These calculated values have been blurred a little, so none is exact.

Within the approximate r2SCAN (Ansatz, unrelaxed, k points: 4) approximation, the dopant segregation energy referenced to the bulk for a-Ti₀.₅₀Si₀.₅₀/Si interface model 26 with As_Si in plane 4 (site 4, 4 Si in the first shell) takes the value -0.4 eV.
Based on approximate DFT (r2SCAN), the segregation energy normalised per defect for Ru (10-15) GB with O_i (site 2) + S_Ru (loose site) + C_Ru (tight site) is estimated at about -1.5 eV.
Entry for β-Al0.25Ga1.75O3/β-Al1.5Ga0.5O3 on β-Al1.25Ga0.75O3(−201): approximate dielectric-dependent hybrid + SOC ΔEc (β-Al₁.₅Ga₀.₅O₃ relative to β-Al₀.₂₅Ga₁.₇₅O₃) = about 1.24 eV.
Method: approximate DFT (r2SCAN); property: interface segregation energy with respect to a bulk-like site in GaAs; structure: Cu as an interstitial at the interface of GaAs on Ge(110) (1.46×10¹⁴ per cm²) (remark: another sort of site lies lower); value: -0.15 eV.
Turning to the β-Al₀.₅In₀.₂₅Ga₁.₂₅O₃/β-Al₀.₂₅In₀.₂₅Ga₁.₅O₃ heterojunction, strained to β-Al₀.₅In₀.₂₅Ga₁.₂₅O₃ (010) (remark: this method failed a lab check: barrier for holes), the approximate dielectric-dependent hybrid + SOC ΔEv (β-Al₀.₅In₀.₂₅Ga₁.₂₅O₃ relative to β-Al₀.₂₅In₀.₂₅Ga₁.₅O₃) amounts to 0.23 eV.
